crystal & symmetry & theory & percentage of solar radiation absorbed by an opaque slab [%] \\
\hline
Co3Fe2Ni10Rh9 & P2_1/c, #14 & ML-DFT (r2SCAN) & 29.2 \\
Mg2Sc2Y & Cmcm, #63 & ML-DFT (r2SCAN) & 42.1 \\